Estimates, from a fitted model

ML-estimated thermal conductivity [W/m·K]
BrH$_7$N$_{12}$Sb$_6$: 3.0
TaSe$_{0.13}$Te$_{1.87}$: 2.1
Sc0.98Yb0.02BO3: 20
BiBe$_2$TeCl$_5$: 0.9
Bi5La2.964O12Pb0.036: 1.1
SnBaS$_3$: 1.0
CuSbSeF2: 0.9
V$_{0.95}$Fe$_{0.33}$Sn$_{0.05}$Se$_2$: 2.1
cubic Os$_{0.4}$Ru$_{0.6}$ (Fm$\bar{3}$m): 100
ZnGeO3: 7.2
Pna21 Na2MoP2O9: 2.2
CoErTe$_2$: 1.6
Fe$_{2.48}$Co$_{6.52}$S$_8$: 4.0
Sn$_2$CuBa: 16
InSb5Se9: 0.65
monoclinic YHW$_2$O$_8$ (C2/c): 2.9
K$_{0.99}$YTi$_2$Ag$_{0.01}$O$_6$: 2.8
lithium chlorate: 1.7
RuZrSb: 9
Tl2AgH3: 14
GaCrTe$_3$: 1.7
MoSn$_4$Sm$_2$O$_{13}$: 3.9
Ca2.88Fe0.09Mn0.03Al2Ge0.5Si2.5O12: 5.6
IrTiAs: 11
EuCo4P12: 9
monoclinic V$_2$Mg$_3$Li$_2$H$_2$O$_{10}$ (C2/m): 2.8
NdOSbSe$_2$: 1.5
Pb$_2$Mg$_3$Se$_2$: 7.5
Ge$_{0.85}$Sb$_{0.15}$: 3.3
TbHS: 4.1
NaSi2P3: 8
LiY0.97Er0.03F4: 5.3